Estimates from a network trained on simulations for real and hypothetical materials (not calculations)

ML-r²SCAN+U predicts that Ba2CoTaO6 in P21/m has a band gap pressure coefficient of 0 meV/GPa.
ML-DFT-r2SCAN gives orthorhombic Cu1 Ga1 O4 Pt1 in Imma, no. 74 (absolute temperature 300 K) an ω at 50% κph accumulation of 53.4 cm⁻¹.
ML-r²SCAN+rVV10 gives La2InSbAs in P21/m a maximum plasma energy ħω_p of 3.19 eV.
ML-DFT-r2SCAN predicts that tetragonal B1 Ba1 La2 Ni2 Ta3 in I4mm, no. 107 has an imaginary dielectric function ε2 (interband only) at 1.5 eV of 24.0.
ML-r²SCAN+rVV10 shifted to the HSE06 gap predicts that Si8H16Au2N8Ni in C2/m has a direct optical absorption onset E_onset at 10 μm⁻¹ of 4.79 eV.
ML-DFT-r2SCAN gives yavapaiite-type SrGe(PO4)2 in C2/m, no. 12 an electron polaron binding energy Ep of 190 meV.
ML-DFT-r2SCAN gives LaMg9Sc4In6 in F-43m an imaginary dielectric function ε2 (interband only) at 5 eV of 5.18.
ML-DFT-r2SCAN predicts that tetragonal Al4 Nb1 Ni2 in I4/mmm, no. 139 has a Poisson's ratio ν of 0.239.
ML-DFT-r2SCAN gives orthorhombic N2 O3 Ti3 in Cmc2_1, no. 36 a mean atomic volume of 11.5 Å^3/atom.
ML-r²SCAN+rVV10 gives K3CeY2S6 in Cm a DOS effective mass md* of the conduction band of 1.10 m_e.
ML-DFT-HSE06 predicts that orthorhombic K2 Li14 O14 Th3 in Immm, no. 71 has a predicted min. direct gap (incl. SOC) of 5.37 eV.
ML-r²SCAN+rVV10 shifted to the HSE06 gap gives triclinic C10H15N9Zn in P-1, no. 2 a limiting efficiency of a 0.5-micrometre-thick solar cell based on the direct absorption spectrum of 0.1 %.
ML-DFT-r2SCAN predicts that Zr2Si2Zn15 in R-3m has an unscreened plasma energy (minimum over polarisation directions) of 3.46 eV.
ML-DFT-r2SCAN gives monoclinic Cu4 Pd1 Si1 in C2/m, no. 12 a Debye temperature of 320 K.
ML-DFT-r2SCAN predicts that triclinic Bi2 Pt1 V4 in P1, no. 1 has a spin polarization of the density of states at the Fermi level of 11 %.
ML-r²SCAN+rVV10 predicts that cubic Al4 N3 Sb1 in P-43m, no. 215 (absolute temperature 300 K) has a coherences' conductivity κC as a percentage of total lattice thermal conductivity of 0.8.